Task: estimate the ML-r2SCAN+U result for Ca3SiSn2H12F6 [No. 163].
Answer: vibrational free energy (200 K) 120.4 meV/atom

Q: What does ML-DFT-r2SCAN give for Ca12Mg3Sc9Pd8Pt4 [R3m]?
A: The highest plasma frequency is 2.18 eV.